Values estimated by a neural network for materials that may not exist:

Task: estimate the ML-r²SCAN result for amorphous SiSbTeSe (atomic ratio Si:Sb:Te:Se = 17:21:44:18) (remark: a learned potential made the glass).
Answer: static dielectric constant 17.8